Estimated by a model fitted to DFT

According to ML-predicted HSE06, the Ru_Si substitutional defect immediately neighbouring one Fe atom in place of a host C atom in 4H-SiC (space group P63mc) has a neutral complex dissociation energy of 2.01 eV.